Task: estimate the ML-r2SCAN+U result for monoclinic WNiDyNaO₆ (space group No. 4).
Answer: formation energy -2.55 eV per atom

Q: What does ML-r²SCAN give for tetragonal Ca₂C₂Te (space group No. 137)?
A: The formation energy is -0.75 eV per atom.

Task: estimate the ML-r2SCAN+rVV10 result for hexagonal ordered LaSb₀.₈P₀.₂ (space group No. 194).
Answer: formation energy -1.55 eV per atom

Q: What does ML-r²SCAN give for tetragonal PdNiLaAs₂ (space group No. 129)?
A: The formation energy is -0.98 eV per atom.

Q: What does ML-r2SCAN+rVV10 give for triclinic C₈H₁₄Cl₄O₅Sn₂ (space group No. 2)?
A: The formation energy is -0.60 eV per atom.

Task: estimate the ML-HSEsol result for CaSb2O6 (space group I4/mmm).
Answer: formation energy -1.83 eV per atom

Q: What does ML-r2SCAN+rVV10 give for orthorhombic Rb₂WO₃F₄ (space group No. 36)?
A: The formation energy is -2.57 eV per atom.

Q: What does ML-r2SCAN+U give for monoclinic VAlHf₂Sr₄O₁₂ (space group No. 15)?
A: The formation energy is -3.40 eV per atom.

Task: estimate the ML-revTPSS result for triclinic Mn₂V₁₃ (space group No. 2).
Answer: formation energy -0.06 eV per atom

Task: estimate the ML-r²SCAN result for hexagonal YGdF₆ (space group No. 174).
Answer: formation energy -3.92 eV per atom

Q: What does ML-r²SCAN give for tetragonal Ir₂La₃SrGe (space group No. 129)?
A: The formation energy is -0.72 eV per atom.

Task: estimate the ML-r²SCAN result for monoclinic PtY₆Se₂S₃ (space group No. 12).
Answer: formation energy -2.05 eV per atom

Task: estimate the ML-r2SCAN+rVV10 result for orthorhombic Ni₂Sb (space group No. 62).
Answer: formation energy -0.12 eV per atom

Task: estimate the ML-r2SCAN+U result for monoclinic CaVO₅P (space group No. 15).
Answer: formation energy -2.94 eV per atom

Task: estimate the ML-r²SCAN result for trigonal Na₆O₄ (space group No. 151).
Answer: formation energy -1.27 eV per atom

Task: estimate the ML-r²SCAN result for tetragonal FeLiKRbF₆ (space group No. 139).
Answer: formation energy -2.96 eV per atom